At the ML-DFT-r2SCAN level, Zn2Ge (P-62m, #189) shows an elastic modulus c33 of 96 GPa.
According to ML-DFT-r2SCAN, Zn4Ca2Ir5 (P2/m, #10) has an elastic modulus c33 of 237 GPa.
According to ML-DFT-r2SCAN, CaFe4Sn8 (I4/mmm, #139) has an elastic modulus c33 of 134 GPa.
At the ML-DFT-r2SCAN level, Sr5La4Ni6Pt13 (P4/mmm, #123) shows an elastic modulus c33 of 174 GPa.
At the ML-DFT-r2SCAN level, Al5Cr2Co5Ni12 (P-1, #2) shows an elastic modulus c33 of 325 GPa.
According to ML-r2SCAN+rVV10, Pt3TaSe8 (R-3m) has an elastic modulus c33 of 33 GPa.
According to ML-r2SCAN+U, FeAl4B2O10 (P2_1/c, #14) has an elastic modulus c33 of 422 GPa.
According to ML-DFT-r2SCAN, LaFe2AlC (Cmcm, #63) has an elastic modulus c33 of 178 GPa.
According to ML-DFT-r2SCAN, SrMg3Sn2 (C2/m, #12) has an elastic modulus c33 of 74 GPa.
According to ML-r2SCAN+rVV10, SrP5O9 (P1) has an elastic modulus c33 of 46 GPa.
At the ML-DFT-r2SCAN level, Sr2Ca3Al2Zn6Ru4 (P4/nmm, #129) shows an elastic modulus c33 of 61 GPa.
According to ML-DFT-r2SCAN, Cs2U3O8(TlO3)2 (P-1, #2) has an elastic modulus c33 of 49 GPa.
At the ML-DFT-r2SCAN level, SrPtO3 (Cmcm, #63) shows an elastic modulus c33 of 309 GPa.
At the ML-DFT-r2SCAN level, Sm3FeSbS7 (I-4m2, #119) shows an elastic modulus c33 of 104 GPa.
At the ML-DFT-r2SCAN level, Ti3In2Ta (Cmmm) shows an elastic modulus c33 of 157 GPa.
According to ML-r2SCAN+rVV10, Ge3HAg2N3O3 (C2/c, #15) has an elastic modulus c33 of 113 GPa.
According to ML-r2SCAN+rVV10, Be2GaPtSe2S2 (R-3m) has an elastic modulus c33 of 113 GPa.
According to ML-r2SCAN+rVV10, Mn4SnP2 (Cmcm, #63) has an elastic modulus c33 of 120 GPa.
At the ML-DFT-r2SCAN level, La2Ni3GaIr4 (P-4m2, #115) shows an elastic modulus c33 of 250 GPa.
According to ML-r2SCAN+rVV10, H2TeO4 (C2/c) has an elastic modulus c33 of 137 GPa.
At the ML-r2SCAN+U level, ZnNiGeO4 (P4_122, #91) shows an elastic modulus c33 of 273 GPa.
At the ML-r2SCAN+rVV10 level, RuTeSe4 (C2/m) shows an elastic modulus c33 of 122 GPa.
At the ML-DFT-r2SCAN level, SrLa3Fe2Si8Ni2 (I-4, #82) shows an elastic modulus c33 of 169 GPa.
At the ML-DFT-r2SCAN level, GdFeRu2Te (P4/mmm, #123) shows an elastic modulus c33 of 221 GPa.